Machine-learning estimates, not calculations

TiH₂(112) (I4/mmm) on top of BaSe(100) (Fm-3m); ML-predicted r²SCAN+rVV10 (remark: this method failed a lab check: work of separation); work of separation: 1.1 J/m²
BaAg₅(10-10) (P6/mmm) on top of AlTaO₄(010) (Pbcn); ML-predicted r²SCAN+rVV10 (remark: this method failed a lab check: work of separation); work of separation: 1.2 J/m²
HoRh(100) (Pm-3m) on top of TaC(100) (Fm-3m); ML-predicted r²SCAN+rVV10; work of separation: 3.2 J/m²
InI(010) (Cmcm) on top of CdTe(110) (F-43m); ML-predicted r²SCAN+rVV10; work of separation: 0.3 J/m²
HoRh(110) (Pm-3m) on top of BaNiO₃(11-20) (P6₃/mmc); ML-predicted r²SCAN+rVV10 (remark: this method failed a lab check: work of separation); work of separation: 4 J/m²
P63/mmc ZrNi3(0001) on F-43m CdTe(111)A; ML-predicted r²SCAN+rVV10 (remark: this method failed a lab check: work of separation); work of separation: 1.7 J/m²
MgAu(111) (Pm-3m) on top of BaMoO₃(110) (Pm-3m); ML-predicted r²SCAN+rVV10; work of separation: 1.2 J/m²
Li₂CeP₂(0001) (P-3m1) on top of CaCd₂Sb₂(0001) (P-3m1); ML-predicted r²SCAN+rVV10; work of separation: 0.7 J/m²
P213 PtAl(111) on P63/m Nb3Se4(11-20); ML-predicted r²SCAN+rVV10; work of separation: 1.4 J/m²
Sb₂Te(0001) (P-3m1) on top of Mo₂N(101) (I4₁/amd); ML-predicted r²SCAN+rVV10; work of separation: 2.8 J/m²
SrPd₂(100) (Fd-3m) on top of YCu₅(10-10) (P6/mmm); ML-predicted r²SCAN+rVV10; work of separation: 2.5 J/m²
Si(110) (Fd-3m) on top of BaTe₃(001) (P-42₁m); ML-predicted r²SCAN+rVV10; work of separation: 0.9 J/m²
Pnma FeB(210) on I4/mmm ZrAl3(001); ML-predicted r²SCAN+rVV10; work of separation: 3.4 J/m²
TaN(100) (Fm-3m) on top of Y₄C₅(010) (Pbam); ML-predicted r²SCAN+rVV10; work of separation: 2.6 J/m²
ZrN(100) (Fm-3m) on top of MoSe₂(0001) (P6₃/mmc); ML-predicted r²SCAN+rVV10 (remark: this method failed a lab check: work of separation); work of separation: 0.9 J/m²
ThIr₅(11-21) (P6/mmm) on top of Li₂Te(111) (Fm-3m); ML-predicted r²SCAN+rVV10 (remark: this method failed a lab check: work of separation); work of separation: 1.6 J/m²